amorphous niobium zirconium oxide (Nb0.92Zr0.08O2.46) by ML-r2SCAN meta-GGA (remark: a learned potential made the glass) → static dielectric constant 24.1
NiAl(110)/Mo2N(001) stack by ML-r2SCAN+rVV10 (remark: this method failed a lab check) → W_sep 2.91 J/m^2